Estimates, from a fitted model

For each compound: ML-estimated c-axis lattice constant [Å]; ML-estimated heat conductivity [W/m·K]; ML-estimated Vickers hardness [GPa]; ML-estimated highest phonon frequency [cm⁻¹]; ML-estimated bulk modulus [gigapascals]
V1.1Te1.9S0.1 (P-3m1): 8.65 1.54 1.80 303 39.4
NbFeGeO6 (P42/mnm): 7.44 4.70 10.5 857 208
Pr2GeBr2 (R-3m): 20.45 1.42 1.98 194 30.2
Tb3Fe3Ga2Ge0.1Si0.9 (P-62m): 5.12 2.17 6.9 300 95
LuMgPO (R-3m): 24.87 4.57 8.3 470 106
YCuO4 (I41/amd): 7.03 7.5 7.1 808 132
BaFe2Ge2 (I4/mmm): 13.75 2.09 4.18 274 65
SmPt2F2 (P4/nmm): 7.36 15.3 3.97 344 137
FeH7C3BrO6 (P63): 7.84 1.89 2.08 3202 20.8
SrCdPF (P4/nmm): 10.00 2.40 3.55 314 62
Na0.9K0.1Gd0.8Yb0.18Er0.02F4 (P-6): 7.37 2.87 2.58 473 71
InAs2H6NO6 (P63mc): 9.43 1.23 1.51 2410 29.1
Ba2Na2OTi2 (I4/mmm): 15.13 1.45 1.52 371 22.3
YMgRu (P-62m): 5.92 12.7 3.97 296 81
LiScCl0.15F3.85 (I41/a): 10.46 4.11 2.91 530 75
Dy2Rh3Si4 (P41212): 6.82 14.0 8.7 435 153